{"formula": "orthorhombic GeO(SO4)", "sg": "Pnma", "xc": "ML-r2SCAN+U", "frequency of the uppermost LO branch as q → 0 [cm⁻¹]": 1320}
{"formula": "monoclinic La3IrPt2", "sg": "C2/m", "xc": "ML-r²SCAN", "reflectance at the local minimum of the reflection spectrum [%]": 35.9}
{"formula": "BaGa3Al2", "sg": "Cmcm", "xc": "ML-r²SCAN", "reflectance at a wavelength of 633 nm [%]": 65.4}
{"formula": "orthorhombic La2SrO4", "sg": "Cmce", "xc": "ML-PBEsol+U", "vibrational part of the static dielectric constant": 23.4}
{"formula": "Tl4Sn2Te7", "sg": "C2/c", "xc": "ML-r2SCAN+rVV10", "volume per atom [Å³ per atom]": 35.6}
{"formula": "Mg5SeO4", "sg": "Pnn2", "xc": "ML-r²SCAN", "(e31,f²/ε)_max [GPa]": 11.86}
{"formula": "triclinic Zr3O4NF", "sg": "P-1", "case": "F vacancy (VF), at the chemical potential limit most favorable to the defect", "xc": "ML-r2SCAN with HSE06 band edges", "remark": "further charges may be stable", "energy of formation for net charge -1 with the electron chemical potential at the VBM [eV]": 4.75}
{"formula": "LiI", "sg": "P63/mmc", "xc": "ML-r2SCAN+rVV10", "AU": 0.250}
{"formula": "(010) monoclinic BeZnSi2As4 surface", "sg": "Pc", "case": "from the bulk band edges", "xc": "ML-HSE06", "electron affinity [eV]": 3.64}
{"formula": "rhombohedral SrZr4(TaO4)6", "sg": "R-3", "case": "F on the O site (FO), at the chemical potential limit most favorable to the defect", "xc": "ML-r2SCAN with HSE06 band edges", "remark": "further charges may be stable", "energy of formation for net charge 0 with the electron chemical potential at the VBM [eV]": 0.96}
{"formula": "Pa4SiP", "sg": "R-3m", "xc": "ML-r²SCAN", "elastic constant C12 [GPa]": 84}
{"formula": "orthorhombic CsPuOF2", "sg": "Cmcm", "xc": "ML-r²SCAN", "SOC-corrected formation energy [eV per atom]": -3.32}